Machine-learning estimates, not calculations

SrS(100) [Fm-3m]/SrSi6N8(100) [Imm2] stack by estimated r2SCAN+rVV10 -> work of separation 0.7 J/m²
Cmcm Zr3AlN(021) on Fm-3m Co(100) by estimated r2SCAN+rVV10 -> work of separation 4.2 J/m²
ZrS3(001) [P2_1/m]/HfO2(010) [Pbca] stack by estimated r2SCAN+rVV10 -> work of separation 0.3 J/m²
Ag(001) on Mo2C(101) (ζ-Fe2N structure) by estimated r2SCAN+rVV10 (remark: this method has passed no lab check, and failed one on pairs that react) -> work of separation 2.5 J/m²
CoSn(10-10) [P6/mmm]/KCl(100) [Fm-3m] stack by estimated r2SCAN+rVV10 (remark: this method failed a lab check: work of separation) -> work of separation 0.4 J/m²
Pnma HfSi(001) on I4/mmm Mn2Au(001) by estimated r2SCAN+rVV10 -> work of separation 3.1 J/m²
Ta5Si3(110) [I4/mcm]/CrB(021) [Cmcm] stack by estimated r2SCAN+rVV10 -> work of separation 5.5 J/m²
Al(111) [Fm-3m]/KErTe2(10-14) [R-3m] stack by estimated r2SCAN+rVV10 (remark: this method failed a lab check: work of separation) -> work of separation 0.6 J/m²
BaAg5(11-21) [P6/mmm]/TmMg(100) [Pm-3m] stack by estimated r2SCAN+rVV10 -> work of separation 2.2 J/m²
LaMg3(100) [Fm-3m]/YRh2(100) [Fd-3m] stack by estimated r2SCAN+rVV10 -> work of separation 3.3 J/m²
P-43m Cu3NbSe4(110) on Pmc21 InGaN2(100) [wurtzite (11-20)] by estimated r2SCAN+rVV10 -> work of separation 1 J/m²
ErSb(100) [Fm-3m]/BaTiF6(11-20) [R-3m] stack by estimated r2SCAN+rVV10 (remark: this method failed a lab check: work of separation) -> work of separation 0.6 J/m²
InGaAs2(100) [P-4m2] [zincblende (110)]/NaAlF4(010) [Cmcm] stack by estimated r2SCAN+rVV10 -> work of separation 0.2 J/m²
SnSe(100) [Pnma]/CuGaO2(01-12) [R-3m] stack by estimated r2SCAN+rVV10 -> work of separation 0.5 J/m²
GaN(111)A [F-43m]/K3Bi(10-10) [P6_3/mmc] stack by estimated r2SCAN+rVV10 -> work of separation 1.3 J/m²